Machine-learning estimates for materials that may not exist.

CsCl(110) (Pm$\bar{3}$m) on a Cu$_2$O(111) (Pn$\bar{3}$m) substrate
functional: ML-r2SCAN+rVV10 with HSE06 band edges
valence-band offset (film minus the substrate): -2.9 eV

CoHgTeSeO$_7$ (#227)
functional: ML-r2SCAN
shear modulus G: 51 GPa

non-crystalline N-In (41 at.% In, balance N, mass density 2.301 g cm⁻³)
functional: ML-r2SCAN
remark: a learned potential made the glass
ε$_s$: 17

YGa3S6 (P-31c), (21-31) surface
functional: ML-r2SCAN
E$_{surf}$: 0.3 J m⁻²

Bi$_{0.5}$La$_{0.5}$ScO$_3$/LaLuO$_3$ interface, strained to LaScO$_3$ (001)
functional: an ML model of a dielectric-dependent hybrid+SOC
remark: this method failed a lab check
valence-band offset (first layer minus the second layer): 0.3 eV

amorphous Hf62Mg22Al16 oxide
functional: ML-r2SCAN+rVV10
remark: a learned potential made the glass
material density: 7.7 g/cm^3

NaI(100) (Fm$\bar{3}$m) on a SrO(100) (Fm$\bar{3}$m) substrate, coincidence cell 2
functional: ML-r2SCAN+rVV10 with HSE06 band edges
valence-band offset (film minus the substrate): -0.5 eV

Pt$_2$SnH$_2$ (#139), Pt interstitial migration, path: the easiest
functional: ML-r2SCAN on a learned potential's paths
diffusion barrier: 0.7 eV

Hf$_3$NbTe$_6$ (#8), neutral Nb-site vacancy, niobium-rich environment
functional: ML-r2SCAN+rVV10
energy of formation: 0.8 eV

β-W(100) on Tl2PtCl6(110)
functional: ML-r2SCAN+rVV10
remark: this method failed a lab check
separation work: 1.8 J m⁻²

a-SiO$_2$/(Ge,Sm)O$_x$/a-HfO$_2$ (Ge:Sm = 75:25 in the interlayer)
functional: ML-r2SCAN
remark: a learned potential made the glass; this method failed a lab check; the HfO2 is largely crystalline
V$_t$ shift: -0.17 V

(0001) Mo$_4$ZrC$_3$ surface (#194)
functional: ML-r2SCAN
E$_{surf}$: 2.6 J m⁻²

monolayer ZrS3 on As(01-12)
functional: ML-r2SCAN+rVV10
unrelaxed separation energy per unit area: 0.3 J m⁻²

Li$_6$ZnSiP$_4$ (#129), P-site vacancy
functional: ML-HSE06
remark: further charges may be stable
acceptor ionization energy (-/0): 1.5 eV

two-layer CdInCl$_4$
functional: ML-r2SCAN+rVV10
remark: this method failed a lab check
interfacial work of separation: 0.20 J m⁻²

(101) CeZr$_3$O$_8$ surface (#121)
functional: ML-r2SCAN
E$_{vac}$ − E$_{VBM}$: 6.9 eV